Formula	Space group	Theory	Ionic contribution to the dielectric constant
Cr1 La2 O4 Si1	R32, rhombohedral	ML-r2SCAN	16.4